GaAsSb (Sb content 87.5%)/GaAsP (P content 12.5%) heterostructure, strained to AlP (001); ML-HSE06 with spin–orbit coupling (remark: this method failed a lab check); hole barrier from the first layer into the second: 1.17 eV
GaAsP (P content 6.25%)/AlGaAs (Al content 56.25%) heterostructure, strained to Zn₀.₀₆₂₅Cd₀.₅₆₂₅Mg₀.₃₇₅Se (001); ML-HSE06 with spin–orbit coupling (remark: this method failed a lab check); hole barrier from the first layer into the second: 0.31 eV
In₀.₈₁₂₅Ga₀.₁₈₇₅As₀.₈₁₂₅P₀.₁₈₇₅/InGaAs (In content 31.25%) heterostructure, strained to GaSb (001); ML-HSE06 with spin–orbit coupling (remark: this method failed a lab check); hole barrier from the first layer into the second: -0.21 eV
InAlN (In content 25%)/InAlN (In content 18.75%) heterostructure, strained to GaN (101̄0); ML-HSE06 with spin–orbit coupling (remark: this method failed a lab check); hole barrier from the first layer into the second: 0.04 eV
ZnCdTe (Zn content 31.25%)/InSb heterostructure, strained to In₀.₁₈₇₅Al₀.₈₁₂₅Sb (001); ML-HSE06 with spin–orbit coupling (remark: this method failed a lab check); hole barrier from the first layer into the second: -0.83 eV
AlGaSb (Al content 25%)/InGaSb (In content 18.75%) heterostructure, strained to InAs₀.₉₃₇₅Sb₀.₀₆₂₅ (001); ML-HSE06 with spin–orbit coupling (remark: this method failed a lab check); hole barrier from the first layer into the second: -0.17 eV
HgMgS (Hg content 18.75%)/SiGe (Ge content 43.75%) heterostructure, strained to GaAs (110); ML-HSE06 with spin–orbit coupling (remark: this method failed a lab check); hole barrier from the first layer into the second: -2.07 eV
GeSn (Sn content 12.5%)/AlAsP (P content 93.75%) heterostructure, strained to Ge (110); ML-HSE06 with spin–orbit coupling (remark: this method failed a lab check); hole barrier from the first layer into the second: 1.80 eV
In0.625Al0.375As0.3125P0.6875/Ge0.9375Sn0.0625 on Si0.25Ge0.75(001); ML-HSE06 with spin–orbit coupling (remark: this method failed a lab check); hole barrier from the first layer into the second: -1.06 eV
InGaP (In content 50%)/GaAsSb (Sb content 12.5%) heterostructure, strained to Si (110); ML-HSE06 with spin–orbit coupling (remark: this method failed a lab check); hole barrier from the first layer into the second: -0.69 eV
In₀.₃₁₂₅Ga₀.₆₈₇₅As₀.₇₅Sb₀.₂₅/CdMgSe (Cd content 18.75%) heterostructure, strained to GaSb (001); ML-HSE06 with spin–orbit coupling (remark: this method failed a lab check); hole barrier from the first layer into the second: 1.80 eV
In0.0625Al0.9375P/GaP0.625Sb0.375 on InAs(001); ML-HSE06 with spin–orbit coupling (remark: this method failed a lab check); hole barrier from the first layer into the second: -0.79 eV
GeSn (Sn content 9.375%)/Si heterostructure, strained to Si₀.₁₂₅Ge₀.₈₇₅ (001); ML-HSE06 with spin–orbit coupling (remark: this method failed a lab check); hole barrier from the first layer into the second: 0.80 eV
HgCdTe (Hg content 62.5%)/ZnCdTe (Zn content 18.75%) heterostructure, strained to MgTe (001); ML-HSE06 with spin–orbit coupling (remark: this method failed a lab check); hole barrier from the first layer into the second: 0.32 eV
GaP0.5Sb0.5/In0.0625Al0.9375P on GaAs(001); ML-HSE06 with spin–orbit coupling (remark: this method failed a lab check); hole barrier from the first layer into the second: 1.29 eV
AlGaAs (Al content 37.5%)/AlGaAs (Al content 87.5%) heterostructure, strained to AlP₀.₈₇₅Sb₀.₁₂₅ (001); ML-HSE06 with spin–orbit coupling (remark: this method failed a lab check); hole barrier from the first layer into the second: 0.31 eV